Estimated by a model fitted to DFT

## monoclinic HfO2 (P21/c), interstitial Mn next to interstitial N
ML-HSE06 results
remark: shallow levels aren't counted
thermodynamic +4/+3 level above the valence band: 1.37 eV

## SiC (F-43m), mobile interstitial Ni in charge state +2, 3C
estimated r2SCAN results
migration barrier: 2.79 eV